Surrogate-model predictions

At the estimated r2SCAN+rVV10 level, cadmium cyanamide (01-12) (R-3m) covered by cuprous oxide (110) (Pn-3m) shows a work of separation of 1 J/m².
According to estimated r2SCAN+rVV10, zirconium dodecaboride (111) (Fm-3m) covered by Zr2Ni(110) (I4/mcm) has a work of separation of 6.9 J/m².
According to estimated r2SCAN+rVV10, boron arsenide (111)B (F-43m) covered by nickel chloride (0001) (R-3m) has a work of separation of 0.3 J/m².
At the estimated r2SCAN+rVV10 level, dysprosium(10-10) (P6_3/mmc) covered by Ru4Si3(001) (Pnma) shows a work of separation of 3.8 J/m².
According to estimated r2SCAN+rVV10, a beryllium(0001)/boron oxide (01−11) stack (remark: this method failed a lab check: a work of adhesion's change between two substrates) has a work of separation of 0.2 J/m².
At the estimated r2SCAN+rVV10 level, silicon(100) (Fd-3m) covered by chromium tetraboride (100) (Pnnm) (remark: this method failed a lab check: work of separation) shows a work of separation of 3.9 J/m².
According to estimated r2SCAN+rVV10, lithium peroxide (0001) (P6_3/mmc) covered by silver aluminum selenide (103) (I-42d) has a work of separation of 0.5 J/m².
At the estimated r2SCAN+rVV10 level, potassium selenide (111) (Fm-3m) covered by iron monostannide (10-10) (P6/mmm) (remark: this method failed a lab check: work of separation) shows a work of separation of 0.6 J/m².
According to estimated r2SCAN+rVV10, copper(110) (Fm-3m) covered by Pd2B(110) (Pnnm) has a work of separation of 3.2 J/m².
At the estimated r2SCAN+rVV10 level, silver aluminum telluride (101) (I-42d) covered by tantalum tetratelluride (100) (P4/mcc) (remark: this method failed a lab check: work of separation) shows a work of separation of 0.3 J/m².
At the estimated r2SCAN+rVV10 level, Cmcm LaRh(010) on P63/mmc Zr3Al3C5(0001) shows a work of separation of 2.1 J/m².
According to estimated r2SCAN+rVV10, YCu5(10-10) (P6/mmm) covered by CuAl(001) (C2/m) has a work of separation of 2.8 J/m².